Estimates for ideal, clean interfaces

Within estimated r²SCAN+rVV10, Fm-3m CaS(100) on R-3m TlBiS2(10-11) is found to have a work of separation of 0.41 J/m2. Within estimated r²SCAN+rVV10, the Nb(110)–Ti-terminated Ti₂SC(0001) (211 MAX type) interface (remark: this method has passed no lab check, and failed one on pairs that react) is found to have a work of separation of 4.22 J/m2. Within estimated r²SCAN+rVV10, a rhombohedral Bi₄Se₃(0001)/cubic AcH₂(111) stack is found to have a work of separation of 1.88 J/m2. a monoclinic Nb₂Se(100)/orthorhombic AuSn₄(001) stack was studied in estimated r²SCAN+rVV10, where its work of separation equals 1.44 J/m2. the Ce(111)–ZrO₂(111) (baddeleyite structure) interface was studied in estimated r²SCAN+rVV10 (remark: this method failed a lab check: a work of adhesion's change between two substrates), where its work of separation equals 1.78 J/m2. Within estimated r²SCAN+rVV10, a tetragonal Si₃Ge(112) [diamond structure (110)]/cubic ScPtSb(110) stack is found to have a work of separation of 2.01 J/m2. Within estimated r²SCAN+rVV10, a cubic TmIn₃(111)/tetragonal NbIr(101) stack is found to have a work of separation of 3.02 J/m2. Fm-3m Ir(100) on Pnma Ru2Si(100) was studied in estimated r²SCAN+rVV10, where its work of separation equals 5.71 J/m2. a cubic TbHg(110)/orthorhombic ZnCl₂(010) stack was studied in estimated r²SCAN+rVV10 (remark: this method failed a lab check: work of separation), where its work of separation equals 1.5 J/m2. Within estimated r²SCAN+rVV10, P63/mcm Zr5Si3(0001) on P4/mmm CoPt(100) is found to have a work of separation of 4.46 J/m2. a tetragonal MnIr(110)/hexagonal AlTi₄N₃(0001) stack was studied in estimated r²SCAN+rVV10, where its work of separation equals 5.27 J/m2. an orthorhombic V₃B₄(112)/tetragonal Ba₂ZrO₄(001) stack was studied in estimated r²SCAN+rVV10 (remark: this method failed a lab check: work of separation), where its work of separation equals 1.04 J/m2. Within estimated r²SCAN+rVV10, a trigonal Ti₆O(0001)/cubic CeO₂(111) stack (remark: this method failed a lab check: work of separation) is found to have a work of separation of 3.87 J/m2. Within estimated r²SCAN+rVV10, an orthorhombic Ag₃Sn(100)/SiC(111)B (F4̄3m) stack (remark: this method failed a lab check: work of separation) is found to have a work of separation of 2.7 J/m2. a cubic Ag(100)/tetragonal NbAs(101) stack was studied in estimated r²SCAN+rVV10, where its work of separation equals 1.95 J/m2. Within estimated r²SCAN+rVV10, Pm-3m FeCo(110) on Fm-3m Co2MnGa(110) is found to have a work of separation of 5.26 J/m2. Within estimated r²SCAN+rVV10, a trigonal PtS₂(0001)/cubic GaN(110) stack is found to have a work of separation of 0.54 J/m2. Within estimated r²SCAN+rVV10, a cubic LuRh₂(111)/orthorhombic Sr₂PdO₃(001) stack (remark: this method failed a lab check: work of separation) is found to have a work of separation of 1.75 J/m2. P63/mmc InGaO3(11-20) on C2/m Ga4GeO8(001) was studied in estimated r²SCAN+rVV10, where its work of separation equals 1.43 J/m2. Within estimated r²SCAN+rVV10, the Pt₃Sn(111)–Mo₂N(001) (anti-anatase type) interface (remark: this method has passed no lab check, and failed one on pairs that react) is found to have a work of separation of 3.18 J/m2. Within estimated r²SCAN+rVV10, a trigonal Sc₂C(0001)/cubic Pd(110) stack is found to have a work of separation of 4.56 J/m2. Within estimated r²SCAN+rVV10, a tetragonal CuGaTe₂(110)/cubic Ag₂O(110) stack is found to have a work of separation of 0.88 J/m2. a cubic Ni₃Ge(110)/cubic FeSi(110) stack was studied in estimated r²SCAN+rVV10 (remark: this method failed a lab check: work of separation), where its work of separation equals 4.59 J/m2. Within estimated r²SCAN+rVV10, the Ga(010)–NbN(110) (rock salt type) interface (remark: this method has passed no lab check, and failed one on pairs that react) is found to have a work of separation of 2.56 J/m2.